Calculated results with some random noise added

approximate HSE06 run on ordered Hf₀.₅Zr₀.₅O₂ in Pc, tantalum replacing hafnium, ordered alloy phase finished: (0/-) thermodynamic transition level below the conduction band edge = 0.82 eV
approximate HSE06 run on 4H-SiC, defect pair of boron replacing silicon and a carbon antisite on the silicon site finished: (0/-) thermodynamic transition level below the conduction band edge = 1.83 eV
approximate HSE06 run on α-quartz SiO₂, defect pair of aluminum replacing silicon and aluminum replacing silicon finished: (-/2-) thermodynamic transition level below the conduction band edge = 4.21 eV
approximate HSE06 run on wurtzite GaN in P63mc, Mn on Ga's site next to interstitial Li finished: (+/0) thermodynamic transition level below the conduction band edge = 2.54 eV
approximate HSE06 run on ZrSiO4 in I41/amd, N on O's site next to P on Si's site (remark: N_O–P_Si(+5) may not be converged; the host may rearrange around N_O–P_Si(+3); the host may rearrange around N_O–P_Si(+5)) finished: (5+/3+) thermodynamic transition level below the conduction band edge = 5.77 eV
approximate HSE06 run on Si₂N₂O in Cmc2₁, nitrogen antisite on the oxygen site finished: (+/0) thermodynamic transition level below the conduction band edge = 6.33 eV